Estimates for ideal, clean interfaces

Within ML-predicted r2SCAN+rVV10, Fm-3m LaSb(100) deposited on F-43m GaN(110) (remark: this method failed a lab check: work of separation) is found to have a work of separation of 1.81 J/m².
Within ML-predicted r2SCAN+rVV10, P4/mmm TiAl(110) on P63mc ZnS(10-10) (remark: this method failed a lab check: work of separation) is found to have a work of separation of 1.41 J/m².
R-3m RbSmO2(0001) deposited on I4_1/amd GdVO4(100) was studied in ML-predicted r2SCAN+rVV10, where its work of separation equals 0.52 J/m².
Within ML-predicted r2SCAN+rVV10, a film of Pd(111) on W2B(101) (remark: this method has passed no lab check, and failed one on pairs that react) is found to have a work of separation of 4.8 J/m².